CsCuScTe3 (space group P21/m, #11) by ML-DFT-HSE06 → estimated energy gap 0.0 eV
tysonite lanthanum fluoride (space group P-3c1, #165) by ML-DFT-r2SCAN → bulk modulus B_0 108 GPa
cubic YPt3(110) contact on monoclinic La2SiO5(100) by ML-r2SCAN+rVV10 with HSE06 band edges (remark: this method failed a lab check) → n-SBH 2.5 eV
SrZr0.5Ti0.5O3/KNbO3 on NdGaO3(001) by an ML model of a dielectric-dependent hybrid+SOC (remark: this method failed a lab check) → VBO (SrZr0.5Ti0.5O3 relative to KNbO3) -0.1 eV
CaGa4Se7 (space group Pmn21, #31) by ML-r2SCAN+rVV10 → formation enthalpy -0.9 eV atom⁻¹
a-In0.48Ga0.47Zn0.05Ox by ML-r2SCAN+rVV10 (remark: a learned potential made the glass) → Young's modulus 111 GPa
a-Ga0.57S0.27Se0.07Si0.06Ge0.03 by ML-r2SCAN+D3 (remark: a learned potential made the glass) → formation energy -0.5 eV atom⁻¹
MgV2O5 (space group Cmcm, #63) by ML-r2SCAN+U and HSE06 → static relative permittivity 8